Ag₂NaAlF₆ (Fm-3m) by ML-r2SCAN → compressional wave velocity 4.56 km s⁻¹
Ru2RhPt9 (P4/mmm) by ML-r2SCAN → C13 216 GPa
Ti₅MnFe₂SiIr₇ (Cm) by ML-r2SCAN → interband contribution to ε2 at 0.75 eV 30.9
AlTaO4 (I41/amd) by ML-DD-r2SCANH with spin-orbit coupling → offset of the lowest direct gap above the band gap computed with DD-r²SCANH 0.095 eV
La₆BeAl₂CdTe₁₄ (P6₃mc) by ML-HSE06 → predicted direct gap Eg^dir 1.71 eV
Li₂Be₈C₃N₂ (R-3m) by ML-r2SCAN → Poisson's ratio 0.139
RhCu₅Zn₆ (Cmmm) by ML-r2SCAN → mean atomic volume 12.6 Å³/atom
Li3YSc2Ag3Br15 (I4/mmm) by ML-r2SCAN+rVV10 shifted to the HSE06 gap → long-wavelength refractive-index anisotropy 0.0169
ZrB₁₂(100) deposited on RuAl(100) by ML-r2SCAN+rVV10 → work function difference (ZrB₁₂ minus RuAl) 0.26 eV
Rb₂NaLiNi₂Se₄ (P-1) by ML-r2SCAN → Eg (r2SCAN, no SOC) 0.74 eV
Lu₃Cu₃Sb₄ (I-43d), at 300 kelvin by ML-r2SCAN+rVV10 → lattice thermal diffusivity (D_lat) 0.93 mm²/s
Sr6RhGa2 (P-62m) by ML-r2SCAN → σ_abs/V for a small spherical nanoparticle in water at λ = 700–1350 nm 6.83 μm²/μm³
MnZn₃Te₄ (Cm) by ML-r2SCAN+U and HSE06 → highest thickness-shear piezoelectric coupling K² 0.0 %
La5Cu4Al (P4/mmm) by ML-r2SCAN → reflectance at the dip 52.0 %
Rb₂Sm₂Cd₂GeTe₆Se₂ (P-1) by ML-r2SCAN+rVV10 → C12 13 GPa
Pd₁₅Ni₂Sn (P4/nmm) by ML-r2SCAN → E(lowest non-FM order) − E(FM) 6 meV per magnetic atom